Estimated by a model fitted to DFT

beta-gallium oxide (C2/m, monoclinic), scandium–fluorine complex (Sc_Ga–F_O) by estimated HSE06 => binding energy (Fermi level in the middle of the gap, > 0 is attractive) 0.08 eV
monoclinic hafnium oxide (P21/c, monoclinic), chromium–rhenium complex (Cr_i–Re_Hf) by ML-HSE06 => binding energy ((Re_Hf-Cr_i)[0] formed from Re_Hf[0] + Cr_i[0], > 0 is attractive) 0.89 eV
baddeleyite (zirconia), cobalt–nitrogen complex (Co_i–N_O) by surrogate HSE06 => binding energy ((N_O-Co_i)[2-] formed from N_O[1-] + Co_i[1-], > 0 is attractive) 0.14 eV
alpha-Al2O3 (R-3c), C on O's site next to Nb on Al's site by ML-HSE06 => binding energy ((C_O-Nb_Al)[1-] formed from C_O[1-] + Nb_Al[0], > 0 is attractive) 1.91 eV
diamond cubic Si (Fd-3m), vacancy of Si next to interstitial Na by surrogate HSE06 => binding energy (Fermi level at the valence band maximum, > 0 is attractive) 0.29 eV
wurtzite aluminum nitride (P63mc, hexagonal), tellurium–hafnium complex (Te_N–Hf_Al) by ML-predicted HSE06 => binding energy ((Hf_Al-Te_N)[0] formed from Hf_Al[0] + Te_N[0], > 0 is attractive) 1.47 eV
4H-silicon carbide, chlorine–phosphorus complex (Cl_i–P_Si) by ML-predicted HSE06 => binding energy (neutral pair from neutral constituents, > 0 is attractive) 2.15 eV
wurtzite GaN (P63mc), Mg on Ga's site next to a vacancy of Ga by ML-predicted HSE06 => binding energy ((Mg_Ga-V_Ga)[4-] formed from Mg_Ga[1-] + V_Ga[3-], > 0 is attractive) -1.33 eV